1. Co3Si10Rh2Au (P6_3mc): ML-DFT-r2SCAN T_lum (film thickness 10 nm) 28.7 %